Machine-learning estimates, not calculations

We ran estimated r2SCAN+rVV10 on P4/mbm Nb3B2(110) on Cmcm NbB(001) and found that its work of separation is 5.7 J m⁻². We ran estimated r2SCAN+rVV10 on the CuAl(11-2) [C2/m]/TiRe(100) [Pm-3m] interface and found that its work of separation is 4.3 J m⁻². When the Mg(0001) [P63/mmc]/Nd2O3(0001) [P-3m1] interface is calculated with estimated r2SCAN+rVV10 (remark: this method failed a lab check: work of separation), the work of separation is 0.7 J m⁻². When the ThP(100) [Fm-3m]/NdCd(110) [Pm-3m] interface is calculated with estimated r2SCAN+rVV10, the work of separation is 1.6 J m⁻². When the LiPb(10-11) [R-3m]/Co(10-10) [P63/mmc] interface is calculated with estimated r2SCAN+rVV10, the work of separation is 2.2 J m⁻². We ran estimated r2SCAN+rVV10 on the InSb(100) [F-43m]/TeO2(101) [P41212] interface and found that its work of separation is 0.6 J m⁻². When the MnBi(10-10) [P63/mmc]/CuGaO2(01-12) [R-3m] interface is calculated with estimated r2SCAN+rVV10 (remark: this method failed a lab check: work of separation), the work of separation is 0.7 J m⁻². We ran estimated r2SCAN+rVV10 on the Dy(10-10) [P63/mmc]/YN(100) [Fm-3m] interface (remark: this method failed a lab check: work of separation) and found that its work of separation is 1.7 J m⁻².